Machine-learning estimates, not calculations

Within ML-predicted r²SCAN+rVV10, Cd(0001)/B-terminated VB$_{2}$(0001) (remark: this method has passed no lab check, and failed one on pairs that react) is found to have a work of separation of 1.59 J/m².